{"compound": "Rh3PdSn2", "space_group": "Pmc2_1", "method": "ML-PBEsol", "shear modulus [GPa]": 53}